Estimates, from a fitted model

# ML-estimated band gap [eV]; ML-estimated enthalpy of formation from the elements [eV/atom]
Ta0.8Nb0.2Ag3O4 is 2.2 -1.41
I2 Li3 Na2 O12 Y3 is 4.1 -2.35
Cs2NaInBr0.1Cl5.9 is 4.7 -1.99
AgCdAsO3 is 2.7 -1.10
Br1 I1 Sn1 is 2.9 -0.66
Rb2SeI2.4Cl3.6 is 1.9 -1.07
Zn0.97Hg0.03In2S4 is 2.7 -0.78
Li0.85Na0.15GaSe2 is 3.1 -1.05